{"compound": "ZnGa₂O₄ (110)/AlGaN₂ (100) [wurtzite (11-20)] stack", "method": "ML-r²SCAN+rVV10 with HSE06 band edges", "E_v(film) - E_v(substrate) [eV]": -1.21}
{"compound": "AgInSe2", "space_group": "I-42d", "method": "ML-r²SCAN", "electronic part of the relative permittivity at the r²SCAN level": 8.5}
{"compound": "FeVF₅", "space_group": "P4₂/mnm", "method": "ML-r²SCAN+U", "hole effective mass [m_0]": 15.0}
{"compound": "film of BaPd (010) on CdO (100)", "method": "ML-r²SCAN+rVV10 with HSE06 band edges", "remark": "this method failed a lab check", "n-type barrier height [eV]": -0.96}
{"compound": "CsGaGe₂O₆", "space_group": "C2/c", "system": "(110) surface", "method": "ML-r²SCAN", "ionisation energy [eV]": 6.58}
{"compound": "amorphous Al55La40Ti5 oxide", "method": "ML-r²SCAN", "remark": "a learned potential made the glass", "energy of formation (E_form) [eV per atom]": -3.38}
{"compound": "Ba₃Nb₂O₈ (01-12)/YNiSb (110) stack", "method": "ML-r²SCAN+rVV10 with HSE06 band edges", "E_v(film) - E_v(substrate) [eV]": -4.53}
{"compound": "CdCr₄Se₈", "space_group": "F-43m", "system": "(100) surface", "method": "ML-r²SCAN", "surface energy per unit area [J/m²]": 0.33}
{"compound": "Cs₃Li₁₁Ca₂Te₆O₃", "space_group": "P2₁/c", "method": "ML-r²SCAN+rVV10", "static k value": 10.0}
{"compound": "amorphous Si52Ca29Ba19 oxide", "method": "ML-r²SCAN+rVV10", "remark": "a learned potential made the glass", "mass density (ρ) [g/cm^3]": 3.39}
{"compound": "As₁₄Ge₁₅Se₇₁ glass", "method": "ML-r²SCAN+D3", "remark": "a learned potential made the glass", "energy of formation (E_form) [eV per atom]": -0.08}
{"compound": "SrRhPtGe₂", "space_group": "P2₁/c", "system": "(30-2) surface", "method": "ML-r²SCAN+rVV10", "electron work function [eV]": 3.77}
{"compound": "Ge₄₇In₂₉Se₂₄ glass", "method": "ML-r²SCAN+rVV10", "remark": "a learned potential made the glass", "formation energy relative to the pure elements [eV per atom]": -0.13}
{"compound": "Te₀.₇₁Zn₀.₂Si₀.₀₉O₁.₈ glass", "method": "ML-r²SCAN+rVV10", "remark": "a learned potential made the glass", "mass density (ρ) [g/cm^3]": 5.29}
{"compound": "Al₂TeSe₅", "space_group": "P1", "method": "ML-r²SCAN+rVV10, without spin-orbit coupling, over all directions", "electron effective mass [m_0]": 0.67}
{"compound": "Li₂TaNbO₄", "space_group": "Pmma", "system": "Li vacancy (VLi)", "method": "an ML model of the study of a defect (r²SCAN+rVV10, against HSE06's band edges)", "remark": "further charges may be stable", "ΔE_f of the defect at midgap under optimal growth conditions for its formation [eV]": -0.55}